Values estimated by a neural network for possibly hypothetical materials:

formula	functional	remark	electron injection barrier [eV]
a-Ta0.9Er0.1O2.4 on a 4H-SiC substrate	ML-r²SCAN with hybrid band edges	a learned potential made the glass; this method failed a lab check; 4f levels left out	0.34